Machine-learning estimates.

amorphous Ge10Si6Se79Sb5; ML-r2SCAN+rVV10 (remark: a learned potential made the glass); E-modulus: 13.2 GPa
ZrSiNbON glass (17.4 at.% Zr, 14.6 at.% Si, 2.8 at.% Nb, 54.2 at.% O and 11.1 at.% N); ML-r2SCAN+rVV10 (remark: a learned potential made the glass); E-modulus: 114 GPa